Neural-network predictions (not first-principles results).

We ran ML-r2SCAN+rVV10 with HSE06 band edges on the Cu3Au (111)/PdS2 monolayer contact (remark: this method failed a lab check) and found that its Schottky barrier height for electrons is 0.53 eV.

When the Td-MoTe2/Sb2Te3 monolayer contact is calculated with ML-r2SCAN+rVV10 with HSE06 band edges (remark: this method failed a lab check), the Schottky barrier height for electrons is 0.32 eV.

When the Hf (0001)/PtTe2 monolayer contact is calculated with ML-r2SCAN+rVV10 with HSE06 band edges (remark: this method failed a lab check), the Schottky barrier height for electrons is 1.01 eV.

We ran ML-r2SCAN+rVV10 with HSE06 band edges on the VTe2/GaSe monolayer contact (remark: this method failed a lab check) and found that its Schottky barrier height for electrons is 1.42 eV.

When the ZrN (100)/h-BN monolayer contact is calculated with ML-r2SCAN+rVV10 with HSE06 band edges (remark: this method failed a lab check), the Schottky barrier height for electrons is 0.72 eV.

When the Sn (101)/TiS3 monolayer contact is calculated with ML-r2SCAN+rVV10 with HSE06 band edges (remark: this method failed a lab check), the Schottky barrier height for electrons is 0.22 eV.

We ran ML-r2SCAN+rVV10 with HSE06 band edges on the CoSi2 (111)/PbI2 monolayer contact (remark: this method failed a lab check) and found that its Schottky barrier height for electrons is 0.74 eV.

We ran ML-r2SCAN+rVV10 with HSE06 band edges on the NbN (100)/MoS2 monolayer contact (remark: this method failed a lab check) and found that its Schottky barrier height for electrons is 0.26 eV.

When the Pt3Sn (111)/WSe2 monolayer contact is calculated with ML-r2SCAN+rVV10 with HSE06 band edges (remark: this method failed a lab check), the Schottky barrier height for electrons is 0.97 eV.

When the Sc (10-10)/α-In2Se3 monolayer (octahedral In down) contact is calculated with ML-r2SCAN+rVV10 with HSE06 band edges (remark: this method failed a lab check), the Schottky barrier height for electrons is 0.06 eV.

When the AuAl2 (111)/ZrS3 monolayer contact is calculated with ML-r2SCAN+rVV10 with HSE06 band edges (remark: this method failed a lab check), the Schottky barrier height for electrons is 0.18 eV.

We ran ML-r2SCAN+rVV10 with HSE06 band edges on the Ru (10-11)/ZrNCl monolayer contact (remark: this method failed a lab check) and found that its Schottky barrier height for electrons is 0.08 eV.